Estimates for ideal, clean interfaces

1. cubic spinel ZnAl2S4(100)/tetragonal AgYTe2(001) stack: ML-estimated r2SCAN+rVV10 work of separation 1.02 J/m²
2. P63/mmc AuSn(10-10) on Pm-3m PaIr3(100): ML-estimated r2SCAN+rVV10 work of separation 2.9 J/m²
3. tetragonal PdHg(101)/H-phase Ti2AlN(0001) stack: ML-estimated r2SCAN+rVV10 work of separation 3.87 J/m²
4. hexagonal MoP(10-11)/rhombohedral CuInO2(01-12) stack: ML-estimated r2SCAN+rVV10 (remark: this method failed a lab check: work of separation) work of separation 1.81 J/m²